Predictions of a model fitted to DFT for real and hypothetical materials (not first-principles results)

Ir4Cu3Tl2Cs3O12 (P-62m) | ML-r2SCAN+U (remark: without LO-TO splitting) | highest zone-center phonon: 739 cm-1
Zr3RbAsSe8 (R-3) | ML-r2SCAN and r2SCAN+rVV10 | electronic permittivity: 7.96